## NiAl(110) on HfGeO4(112) (scheelite structure)
ML-r2SCAN+rVV10 results
remark: this method failed a lab check
work of separation W_sep: 1.82 J/m2

## cubic GaP(110)/orthorhombic SrBi2Ta2O9(100) stack
ML-r2SCAN+rVV10 with HSE06 band edges results
valence band offset of GaP with respect to SrBi2Ta2O9: 2.39 eV